# Properties predicted by machine learning for materials that may not exist

ML-HSE06 + spin-orbit coupling gives the AlP/MgSe heterojunction, coherently strained to (110)-oriented GaAs0.6875Sb0.3125 (remark: this method failed a lab check) a hole barrier from AlP into MgSe of 1.21 eV. ML-r2SCAN meta-GGA predicts that AuBa2As (Cmcm, no. 63) has a shear modulus μ of 17.1 GPa. ML-r2SCAN+rVV10 predicts that Al(111) (Fm-3m) on top of NaYS2(0001) (R-3m), coincidence cell 2 (remark: this method failed a lab check) has a work of separation of 0.33 J/m^2. ML-r2SCAN meta-GGA predicts that AlGa2Ge6B6Ru15 (Cmmm, no. 65) has an intraband plasma frequency of 3.93 eV.